Estimates, from a fitted model

Zn4GeSe6; ML-estimated melting point; 1191 K
SrHoAgS3; ML-estimated fundamental band gap; 2.54 eV